Estimates, from a fitted model

Columns: ML-estimated Young's modulus [GPa]; ML-estimated H_V [GPa]; ML-estimated modulus of rigidity [GPa]; ML-estimated room-temperature thermal conductivity [W/(m K)]
Sn0.6Ti0.4O2, 273 11 104 15.6
Dy3Nb0.32Ta0.68O7, 203 9 82 1.08
Nb2GaRu, 244 7.9 92 19.5
BaSb6 (Pm-3m), 40.1 1.2 15.3 6.7
HfNb2S7, 61 2.7 25.6 2.35
Ti0.02V0.98C, 449 31 201 37.8
Zr2Nb2Co, 100 6.1 34.2 12.6
Yb2Dy2Lu2Si6O21, 191 11 68 4.25
Bi0.05Sb0.95B1.97, 175 12 74 46.4
Al4Mn9, 206 6.0 83 15.0
Ti1.7928Cr1.1952Fe0.02Sn0.996, 143 5.9 55 3.70
TiCu2, 145 3.4 54 31.3
Zr2PtPd, 125 4.4 44.3 15.6
ScIn2Ni, 124 3.8 47.4 26.3
Y0.9Gd0.1Os2, 197 8 73 9.2
Sr(ZnGa)2, 82 2.7 32.9 44.8